CdSnSbP [#148] was studied in ML-r2SCAN, where its formation energy equals -0.04 eV per atom.
Within ML-r2SCAN, a (110) slab of Sr2Rh4Cu3 [#64] is found to have a work function of 3.17 eV.